the V(110)/C(0001) (graphite type) interface was studied in ML-r2SCAN+rVV10 (remark: this method failed a lab check), where its work of separation equals 1.7 J/m2.
One iridium and one titanium atom with their lattice sites swapped in Ti-Ir compound TiIr (#65) (charge: 0) was studied in ML-r²SCAN, where its antisite pair formation energy (nearby sites) equals 2.3 eV.
A (110)-oriented surface of AgCdGaSe3 (silver cadmium gallium selenide) (#20) was studied in ML-r2SCAN+rVV10, where its ionization energy equals 5.9 eV.
Within ML-r2SCAN+rVV10, a (310)-oriented ordered Cs2Te0.8Se0.2 surface (#87) is found to have an ionization energy of 2.9 eV.
the hexagonal GaN(10-10)/trigonal CaMg2N2(0001) heterointerface was studied in ML-r2SCAN+rVV10 with HSE06 band edges, where its band offset VBM(GaN) − VBM(CaMg2N2) equals -0.8 eV.
Al26.5Y15Sr2.6O38N17.9 glass was studied in ML-r2SCAN with HSE06's shift (remark: a learned potential made the glass; this method failed a lab check), where its predicted optical band gap (Tauc) equals 4.1 eV.
a film of Be3Ti on a-HfO2, with 7 O/nm² at the interface was studied in ML-r²SCAN (remark: a learned potential made the glass), where its unrelaxed W_sep equals 3.3 J/m2.
Within ML-r2SCAN+rVV10, the (11-21) surface of CuPdIrS4 (P-62m) is found to have a work function Φ of 5.6 eV.
B17Nb9Sn8.7O65.3 glass was studied in ML-r2SCAN+rVV10 (remark: a learned potential made the glass), where its energy of formation equals -2.4 eV atom⁻¹.
Within ML-r²SCAN, a (110)-oriented ordered Sr0.5Ca0.5F2 surface (#36) (from the bulk band edges) is found to have an ionization energy of 7.7 eV.
Within ML-r²SCAN, Dy2NCl3 (#60) is found to have a hole effective mass m_h* of 2.8 m_e.
Within ML-r2SCAN+rVV10, a cubic Cu3NbSe4(100)/tetragonal NdOCl(001) stack (remark: this method failed a lab check) is found to have a work of separation of 0.6 J/m2.
Within ML-r²SCAN, a neutral missing cadmium atom in Gd2CdO4 (gadolinium cadmium oxide) (#12) (at the Cd-rich extreme) is found to have a formation enthalpy of 4.5 eV.
Within ML-r²SCAN, a (001)-oriented Zn(OH)F surface (#62) (from the bulk band edges) is found to have an ionization energy of 6.6 eV.
Sr3Li4MgN4 (strontium lithium magnesium nitride) (#12) was studied in ML-r²SCAN, where its bulk elastic modulus equals 68 GPa.
The (112) surface of KTlCl4 (I41/a) was studied in ML-r2SCAN+rVV10, where its specific surface energy equals 0.2 J/m2.